Estimates, from a fitted model

Table. ML-estimated characteristic Debye temperature [K].
KTaRuO6 = 305
VSiRuPb = 261
La4GeSe4 (space group C2/m, no. 12) = 241
La4Hf3O12 (space group P-1) = 429
Nb3Si3Ge4Mo2Pt3 = 313
Sr2Pd2Ni(SeO)2 = 223
EuAg2Ge2 = 230
PrRu4Ge12 = 353
LaFeNO (space group P4/nmm) = 372
YSi1.9Pd0.1 = 438
CeMoGe3 (space group P6_3/mmc, no. 194) = 261
TiHf4P12 = 457
Sr2TeTi2As2O2 = 237
BaCo2O4 = 342
PbNi3N = 246
Cs4Na2MnGe4O13 = 281
Sr0.7Ca0.3Cr2As2 = 265
Fe6Mo6C = 464
Ta0.75Hf0.25 = 205
PdB3 = 575
FeRhBi3 = 134
CrSiAu3 = 196
ZrAlPt2 (space group Fm-3m) = 180
LaFePO0.9F0.1 = 360
Na3Sr3BiAs4 = 221
V0.23Ta0.77 = 253
CuBi3 = 119
YbIn2Si10 = 389
Ca5Ga2Sb6 = 243
La0.15Gd0.85 = 168
Sb0.3Au0.7 = 148
TbIr2B2 = 266